Approximate values from a learned model for known or invented materials

| Formula | Space group | System | Functional | ΔE for site exchange of a nearby atom pair [eV] |
|---|---|---|---|---|
| Am3SbTe6 | R-3m | americium–antimony anti-site defect pair, charge: 0 | ML-r2SCAN+rVV10 | 0.2 |
| TiPt8 | I4/mmm | platinum–titanium anti-site defect pair, charge: 0 | ML-DFT-r2SCAN | 1.4 |
| Sc3Rh2Ir | P4/mmm | rhodium–iridium anti-site defect pair, charge: 0 | ML-DFT-r2SCAN | 0.0 |
| C9H16O4 | C2/c | H and C on each other's sites, charge: 0 | ML-DFT-r2SCAN | 0.7 |